# Machine-learning estimates for possibly hypothetical materials

compound	space group	case	theory	remark	result
ScLa2S3	P-3m1	-	ML-r²SCAN	-	energy of formation -2.29 eV per atom
In4CO4	Cmc21	C on O's site	ML-HSE06	further charges may be stable	transition level above valence band (0/-1) 1.27 eV
TiSeS	Pmn2_1	-	ML-r²SCAN+rVV10	-	energy of formation -1.39 eV per atom
amorphous SiO2/HfO2 with an oxide layer of Ge, at 3.6×10¹⁴ cations/cm²	-	-	ML-r²SCAN	a learned potential made the glass; this method failed a lab check; the HfO2 is largely crystalline	threshold shift -0.060 V
single-layer WSe2/Ti3C2Cl2 interface	-	-	ML-r²SCAN+rVV10	-	unrelaxed work of separation 0.28 J/m²
Mo5Ga3Al2Sc5	P-6m2	-	ML-r²SCAN	-	plasma frequency 2.33 eV
Pd18OsRe5Ti14Sc	Pm	-	ML-r²SCAN	-	shear modulus 67 GPa
CaSrBaH4Cl2	P4/nmm	-	ML-r²SCAN	-	bulk modulus 39.1 GPa
Mg3BaO4	Pmn2_1	(110) face, from the bulk band edges	ML-HSE06	-	ionization potential 4.81 eV
RbPbCl3	Cmcm	(130) surface	ML-r²SCAN+rVV10	-	ionization potential 6.02 eV
CoPt/ZnO(0001) metal-semiconductor junction	-	-	ML-r²SCAN	-	interface energy 1.73 J/m²
FeSiB	Immm	(013) face	ML-r²SCAN	-	adsorption energy of H by r2SCAN -0.43 eV
ZrVSi/BP(001) metal-semiconductor junction	-	-	ML-r²SCAN	-	interface energy 0.85 J/m²
Y8SbS3	R-3m	-	ML-r²SCAN+rVV10	-	bulk modulus 63 GPa
amorphous Ni53B30Al17	-	-	ML-r²SCAN	a learned potential made the glass; the modulus is about 15% above a fully relaxed glass's	Young's modulus 164 GPa
GaP/In0.4375Al0.0625Ga0.5P heterojunction (substrate: GaAs(001))	-	-	ML-HSE06 with spin–orbit coupling	this method failed a lab check	hole barrier from the first layer into the second 0.21 eV
AlIrZr2	Cmcm	(110) face	ML-r²SCAN	-	work function 3.72 eV
Mg2Ga2C2Se	R-3m	(01-15) surface	ML-r²SCAN+rVV10	-	ionization potential 4.36 eV
C14H10N6S4Zn	P21212	-	ML-r²SCAN+rVV10	-	hole mass 6.9 m_e
MoMg3N4	C2	-	ML-HSE06	-	predicted band gap 2.42 eV
Pd2Ge/InAlP2(001) metal-semiconductor junction	-	-	ML-r²SCAN with HSE06 band edges	this method failed a lab check	electron barrier 1.26 eV
La(111) on ZnO(10−10) (wurtzite structure)	-	-	ML-r²SCAN+rVV10 with HSE06 band edges	-	electron barrier -0.34 eV
CuCaF4	I4_1/a	-	ML-r²SCAN	-	electronic permittivity 2.49
La0.7Ga0.3O1.5/Si interface	-	-	ML-r²SCAN with hybrid band edges	a learned potential made the glass; this method failed a lab check	electron barrier 1.61 eV